Machine-learning estimates, not calculations

[ML-predicted HSE06] zinc-blende GaSb, Be substituting for Ga paired with Hf substituting for Ga: binding energy of the complex formed via Be_Ga(-1) + Hf_Ga(+1) → Be_Ga–Hf_Ga(0) = 0.26 eV
[ML-HSE06] bulk hexagonal BN, Sr on the B sublattice directly beside the H_i defect: binding energy associated with Sr_B(-1) + H_i(+1) → Sr_B–H_i(0) = 3.75 eV
[ML-predicted HSE06] zinc-blende ZnTe, Sn on Zn's site next to interstitial H: binding energy (positive if they attract) (Sn_Zn(0) + H_i(+1) → Sn_Zn–H_i(+1)) = 0.93 eV
[ML-estimated HSE06] HfZrO4 [Pc], substitutional tellurium on the oxygen sublattice next to the zirconium vacancy, an ordered alloy: binding energy (attraction positive) for Te_O(+2) + v_Zr(-4) → Te_O–v_Zr(-2) = 4.34 eV
[surrogate HSE06] bulk 2H-WSe2, beryllium replacing a tungsten atom next to tantalum in place of one tungsten atom: binding energy (Fermi level at the conduction band's bottom) = -1.27 eV
[ML-estimated HSE06] zircon, ZrSiO4, C on Si's site next to Te on O's site: binding energy (positive if they attract) (C_Si(+1) + Te_O(+3) → C_Si–Te_O(+4)) = 2.5 eV
[ML-predicted HSE06] monoclinic HfO2, complex of Lu substituting for Hf and a Mg_Hf substitution: binding energy in the neutral charge state = 0.86 eV
[ML-HSE06] zinc-blende GaAs, Zn on the Ga sublattice next to the I-on-As substitution: neutral-state association energy = 2.08 eV
[estimated HSE06] cubic Y2O3, B occupying one Y site adjacent to the As-on-O substitution: binding energy (positive if they attract) (As_O(-1) + B_Y(-2) → As_O–B_Y(-3)) = 1.14 eV
[ML-estimated HSE06] monoclinic ZrO2, complex of Sn substituting for Zr and Y substituting for Zr: binding energy of the neutral pair = 0.29 eV
[ML-HSE06] alpha-quartz SiO2, Zr on Si's site next to interstitial C: binding energy for all-neutral constituents = 0.72 eV
[ML-HSE06] 4H-SiC, N on C's site next to Zn on Si's site: binding energy (positive if they attract) (N_C(+1) + Zn_Si(-1) → N_C–Zn_Si(0)) = 1.3 eV
[estimated HSE06] InGaZnO4 [P2/m], Al at a Zn site paired with Sr on the In site, an ordered alloy: binding energy in the neutral charge state = 2.91 eV
[ML-HSE06] rutile SnO2 [P42/mnm], Fe on Sn's site next to In on Sn's site: binding energy (positive if they attract) (Fe_Sn(+1) + In_Sn(-1) → Fe_Sn–In_Sn(0)) = 0.63 eV
[ML-HSE06] C [Fd-3m], P on C's site next to interstitial O: binding energy associated with P_C(+1) + O_i(0) → P_C–O_i(+1) = -0.08 eV
[ML-estimated HSE06] wurtzite GaN, substitutional Al on the Ga site directly beside an interstitial Cr atom: association energy for Al_Ga(0) + Cr_i(+2) → Al_Ga–Cr_i(+2) = 0.06 eV